Estimated by a model fitted to DFT

ML-predicted r²SCAN+rVV10 gives Nb2Se(001) grown on Ge(111) (remark: this method failed a lab check: work of separation) a work of separation of 1.18 J/m².